Estimates for ideal, clean interfaces

Fe2P-type Pd₂Si(0001)/hexagonal Zr(10-11) stack by ML-estimated r2SCAN+rVV10 → W_sep 3.93 J m-2
I4/mcm Mo5Si3(110) on Fm-3m Na2Se(110) by ML-estimated r2SCAN+rVV10 (remark: this method failed a lab check: work of separation) → W_sep 1.18 J m-2
P6/mmm YCu5(10-10) on Cmcm LaRh(010) by ML-estimated r2SCAN+rVV10 → W_sep 1.99 J m-2
cubic LuMg(100)/anosovite-type Ta₃N₅(110) stack by ML-estimated r2SCAN+rVV10 (remark: this method failed a lab check: work of separation) → W_sep 2.93 J m-2
orthorhombic CaAg(001)/cubic MgAu(111) stack by ML-estimated r2SCAN+rVV10 → W_sep 1.83 J m-2
monoclinic CuAl(11-2)/NaCl-type InTe(100) stack by ML-estimated r2SCAN+rVV10 → W_sep 1.1 J m-2
orthorhombic PtSi(101)/cubic Ir(100) stack by ML-estimated r2SCAN+rVV10 → W_sep 4.27 J m-2
rhombohedral In₆WO₁₂(12-3-1)/tetragonal ZnF₂(110) stack by ML-estimated r2SCAN+rVV10 → W_sep 1.12 J m-2
tetragonal BaS₃(101)/C54 RuAl₂(001) stack by ML-estimated r2SCAN+rVV10 → W_sep 1.23 J m-2
tetragonal Ta₂Si(101)/hexagonal NbN(10-10) stack by ML-estimated r2SCAN+rVV10 → W_sep 3.65 J m-2
orthorhombic Ni₂Si(101)/monoclinic Cu₆Sn₅(001) stack by ML-estimated r2SCAN+rVV10 → W_sep 2.61 J m-2
cubic Rb₂PtCl₆(100)/monoclinic ScNbO₄(010) stack by ML-estimated r2SCAN+rVV10 → W_sep 0.33 J m-2
hexagonal MoS₂(0001)/cubic CaS(100) stack by ML-estimated r2SCAN+rVV10 → W_sep 0.33 J m-2
CuPd(110) on LiNbO3(11−20) (lithium niobate structure) by ML-estimated r2SCAN+rVV10 (remark: this method failed a lab check: a work of adhesion's change between two substrates) → W_sep 0.94 J m-2
hexagonal Hf(10-10)/M-GdNbO₄(010) stack by ML-estimated r2SCAN+rVV10 (remark: this method failed a lab check: work of separation) → W_sep 2.29 J m-2
scheelite-type CaZnF₄(001)/orthorhombic Sr₃GeO(010) stack by ML-estimated r2SCAN+rVV10 → W_sep 1.45 J m-2